Neural-network predictions for known or invented materials (not first-principles results)

ML-HSE run on ordered Hg₀.₂₅Zn₀.₇₅Te in Pmn2₁, Br-on-Te substitution (remark: further charges may be stable) finished: (0/-1) charge transition level above the VBM = 1.33 eV
ML-r²SCAN with HSE06 band edges run on Mg₃SrSiN₄ in I4₁/a, Fe-on-Mg substitution (remark: further charges may be stable) finished: (0/-1) charge transition level above the VBM = 3.40 eV
ML-r²SCAN with HSE06 band edges run on ordered Mg₂.₅Zn₀.₅Sb₂ in P3m1, missing Mg atom (remark: further charges may be stable) finished: (0/-1) charge transition level above the VBM = 0.01 eV
ML-HSE run on Zn2SnSe4 in I-4, Mn on Sn's site (remark: further charges may be stable) finished: (0/-1) charge transition level above the VBM = 0.53 eV
ML-r²SCAN+rVV10 with HSE06 band edges run on GaAgSe₂ in I-42d, Mg-on-Ga substitution (remark: further charges may be stable) finished: (0/-1) charge transition level above the VBM = 0.03 eV
ML-HSE run on Ga₂AgAsTe₂ in I-4m2, C-on-As substitution (remark: further charges may be stable) finished: (0/-1) charge transition level above the VBM = 0.04 eV
ML-r²SCAN with HSE06 band edges run on AlGaZn₃Se₆ in R3, Hf-on-Ga substitution (remark: further charges may be stable) finished: (0/-1) charge transition level above the VBM = 2.58 eV
ML-r²SCAN with HSE06 band edges run on FrIO₃ in R3m, N-on-O substitution (remark: further charges may be stable) finished: (0/-1) charge transition level above the VBM = 2.09 eV
ML-HSE run on Zn2SeS in P3m1, N on S's site (remark: further charges may be stable) finished: (0/-1) charge transition level above the VBM = 0.12 eV
ML-r²SCAN with HSE06 band edges run on MgCu₂SiTeSe₃ in Cm, P-on-Se substitution (remark: further charges may be stable) finished: (0/-1) charge transition level above the VBM = 0.41 eV
ML-HSE run on NbScO₄ in P2/c, Nb on the Sc site (remark: further charges may be stable) finished: (0/-1) charge transition level above the VBM = 4.66 eV
ML-r²SCAN with HSE06 band edges run on MoCa₃N₄ in Pmn2₁, native N interstitial (remark: further charges may be stable) finished: (0/-1) charge transition level above the VBM = 2.10 eV
ML-HSE run on MoTe₂ in P6₃/mmc, Pm-on-Mo substitution (remark: further charges may be stable; 4f levels left out) finished: (0/-1) charge transition level above the VBM = 0.42 eV
ML-DD-RSH-CAM run on AlAsO₄ in C2, H at an interstitial site (remark: further charges may be stable) finished: (0/-1) charge transition level above the VBM = 7.03 eV
ML-HSE run on Ge₄Se₉ in Pca2₁, As-on-Se substitution (remark: further charges may be stable) finished: (0/-1) charge transition level above the VBM = 1.45 eV
ML-HSE run on CdS in F-43m, C-on-S substitution (remark: further charges may be stable) finished: (0/-1) charge transition level above the VBM = 1.46 eV
ML-r²SCAN with HSE06 band edges run on arsenopyrite-type RhSb₂, Si-on-Sb substitution (remark: further charges may be stable) finished: (0/-1) charge transition level above the VBM = 0.00 eV
ML-r²SCAN with HSE06 band edges run on HfO₂ in Pnma, Ta-on-Hf substitution (remark: further charges may be stable) finished: (0/-1) charge transition level above the VBM = 4.72 eV
ML-r²SCAN with HSE06 band edges run on ZnBa₂N₂ in I4/mmm, Li-on-Zn substitution (remark: further charges may be stable) finished: (0/-1) charge transition level above the VBM = 0.20 eV
ML-r²SCAN with HSE06 band edges run on Ca₃SrAsP₃ in P-62m, native As interstitial (remark: further charges may be stable) finished: (0/-1) charge transition level above the VBM = 0.43 eV
ML-HSE run on Te in P3₁21, substitutional Sb dopant (remark: further charges may be stable) finished: (0/-1) charge transition level above the VBM = 0.00 eV
ML-HSE run on TaCsP₂ in C2/c, C-on-P substitution (remark: further charges may be stable) finished: (0/-1) charge transition level above the VBM = 0.52 eV
ML-r²SCAN with HSE06 band edges run on Be₃ZnTe₄ in P-43m, Au-on-Be substitution (remark: further charges may be stable) finished: (0/-1) charge transition level above the VBM = 0.50 eV
ML-HSE run on V₂O₅ in Cc, Si-on-vanadium substitution (remark: further charges may be stable) finished: (0/-1) charge transition level above the VBM = 0.68 eV
ML-HSE run on Li2ZnS2 in P3m1, Li vacancy (remark: further charges may be stable) finished: (0/-1) charge transition level above the VBM = 0.40 eV
ML-r²SCAN+rVV10 with HSE06 band edges run on GaZnCdAsS₂ in P3m1, missing As atom (remark: further charges may be stable) finished: (0/-1) charge transition level above the VBM = 1.02 eV
ML-HSE run on Ga₆Mg₄Te₁₃ in I-43m, missing Mg atom (remark: further charges may be stable) finished: (0/-1) charge transition level above the VBM = 0.52 eV
ML-r²SCAN with HSE06 band edges run on NbLaCd₂O₆ in R3, Al-on-La substitution (remark: further charges may be stable) finished: (0/-1) charge transition level above the VBM = 4.05 eV
ML-HSE run on BaMg2Se3 in Immm, Mg on Se's site (remark: further charges may be stable) finished: (0/-1) charge transition level above the VBM = 2.48 eV
ML-HSE run on ordered CdTe₀.₈₇₅Se₀.₁₂₅ in F-43m, Sb-on-Te substitution (remark: further charges may be stable) finished: (0/-1) charge transition level above the VBM = 0.41 eV
ML-r²SCAN with HSE06 band edges run on ZnCN2 in R-3m, Si on N's site (remark: further charges may be stable) finished: (0/-1) charge transition level above the VBM = 2.14 eV
ML-r²SCAN with HSE06 band edges run on ZnSr₂AsN in P2₁/m, missing Sr atom (remark: further charges may be stable) finished: (0/-1) charge transition level above the VBM = 0.01 eV